Calculated results with some random noise added

[approximate HSE06] α-Al2O3 in R-3c, Ga on Al's site next to Ti on Al's site: binding energy (> 0 is attractive) for (Ga_{Al}–Ti_{Al})⁰ from Ga_{Al}⁰ + Ti_{Al}⁰ = 0.15 eV